# Values estimated by a neural network for real and hypothetical materials (not simulated directly)

Task: estimate the ML-r2SCAN result for SrPt2In9 (I41/amd).
Answer: T_vis of a 10 nm film 17 %

Task: estimate the ML-r2SCAN result for Mg₂NiCu (P4/mmm).
Answer: interband ε_2 at 0.5 eV 60

Task: estimate the ML-HSE06 result for the (10-10) surface of LaAlO3 (P63cm) (from the bulk band edges).
Answer: EA 0.5 eV

Q: What does ML-r2SCAN give for Sc8InBN10 (R-3) (at 300 K)?
A: The thermal-conductivity-weighted median phonon group velocity is 4.8 km s⁻¹.

Task: estimate the ML-r²SCAN+rVV10 result for a-Al₂O₃-ZrO₂-HfO₂-TiO₂ (molar ratio 29:28.4:27.1:15.5) (remark: a learned potential made the glass).
Answer: average number of nearest neighbors per cation 5.6

Q: What does ML-r2SCAN give for Ca5InFeAg4Pt3 (P4/mmm)?
A: The elastic modulus c11 is 99 GPa.

Task: estimate the ML-r2SCAN result for CaTl₆O₈ (Fm3̄m).
Answer: Debye temperature 226 K

Task: estimate the ML-r2SCAN result for ZrTaCo (Fmmm).
Answer: elastic modulus c13 123 GPa

Task: estimate the ML-r2SCAN result for Ta₂Ga₃Co₄ (Pc).
Answer: lowest plasmon frequency 18 eV

Task: estimate the ML-r2SCAN result for Ir₂ZnIn (P4/mmm).
Answer: interband ε_2 at 1.5 eV 14

Q: What does ML-r2SCAN give for zircon-type dysprosium arsenate (at 300 K)?
A: The phononic part of the thermal conductivity is 11 W/m-K.

Q: What does ML-r2SCAN give for La2IrAgAl (P21/m)?
A: The E_form (SOC) is -0.6 eV atom⁻¹.